Estimates for ideal, clean interfaces

| Compound | Functional | Remark | Work of separation [J/m²] |
|---|---|---|---|
| Pa-3 PdAs2(111) on Pm-3m YZn(111) | estimated r²SCAN+rVV10 | - | 3.5 |
| I4/mmm In(001) on P4/nmm SmSF(001) | estimated r²SCAN+rVV10 | this method failed a lab check: work of separation | 0.6 |
| Ca-terminated CaSnO$_{3}$ (010) covered by Pt (111) | estimated r²SCAN+rVV10 | this method failed a lab check: a work of adhesion's change between two substrates | 1.2 |
| cubic NbIr$_{3}$ (100)/rhombohedral NaYS$_{2}$ (10-14) interface | estimated r²SCAN+rVV10 | this method failed a lab check: work of separation | 2.1 |